Estimates for ideal, clean interfaces

crystal & functional & remark & ideal work of separation (W$_{sep}$) [J m-2] \\
\hline
film of Fm$\bar{3}$m Pd (100) on Cmc2$_{1}$ Cs$_{2}$Se$_{3}$ (110) & ML-estimated r2SCAN+rVV10 & this method failed a lab check: work of separation & 1.37 \\
Pnma Cr3C(001) on Pna21 CdP2(010) & ML-estimated r2SCAN+rVV10 & this method failed a lab check: work of separation & 2.39 \\
film of Fm$\bar{3}$m HfB$_{12}$ (100) on R$\bar{3}$m Sb (0001) & ML-estimated r2SCAN+rVV10 & - & 0.92 \\
film of Fm$\bar{3}$m Co (100) on Im$\bar{3}$m Ir$_{3}$Ge$_{7}$ (100) & ML-estimated r2SCAN+rVV10 & - & 3.19 \\